Formula  Space group  Case  Method  Ionization energy [eV]
CaIn<sub>2</sub>O<sub>4</sub> (calcium indium oxide)  Cccm  (011) facet, from the bulk band edges  ML-HSE06  7.33
Ba<sub>3</sub>O<sub>2</sub>Te  Pmmn  (102) facet, from the bulk band edges  ML-HSE06  3.74
Ba<sub>3</sub>Be<sub>3</sub>P<sub>4</sub> (barium beryllium phosphide)  Ia-3  (100) facet, from the bulk band edges  ML-r2SCAN  3.07
GaAlP<sub>2</sub> (gallium aluminum phosphide)  I-42d  (110) facet, from the bulk band edges  ML-r2SCAN  5.74
Bi<sub>2</sub>MnHfO<sub>6</sub> (bismuth manganese hafnium oxide)  P4mm  (100) facet, from the bulk band edges  ML-HSE06  5.09
Ca4Bi2O  I4/mmm  (110) surface, from the bulk band edges  ML-HSE06  2.67
Mg3Ni2O7  Cmc21  (110) surface, from the bulk band edges  ML-r2SCAN  6.65
CaO (calcium oxide)  Fm-3m  (110) facet, from the bulk band edges  ML-HSE06  5.06
YScH<sub>2</sub>O<sub>2</sub>  I-42d  (001) facet, from the bulk band edges  ML-HSE06  6.49
Si<sub>2</sub>BP  Cc  (10-1) facet, from the bulk band edges  ML-HSE06  5.41
YScS3  Pnma  (121) surface, from the bulk band edges  ML-HSE06  6.62
Ca<sub>3</sub>Co<sub>2</sub>O<sub>7</sub> (calcium cobalt oxide)  Cmc2<sub>1</sub>  (100) facet, from the bulk band edges  ML-r2SCAN  3.99
K2SnCl6  P21/c  (11-2) surface, from the bulk band edges  ML-r2SCAN+rVV10  7.86
Sr<sub>2</sub>Hf<sub>3</sub>O<sub>8</sub> (strontium hafnium oxide)  P4<sub>3</sub>32  (110) facet, from the bulk band edges  ML-HSE06  6.72
C<sub>17</sub>H<sub>18</sub>O<sub>5</sub>  C2  (20-1) facet, from the bulk band edges  ML-r2SCAN  5.51
Na<sub>4</sub>(SO<sub>4</sub>)Te  P2<sub>1</sub>3  (100) facet, from the bulk band edges  ML-r2SCAN  4.71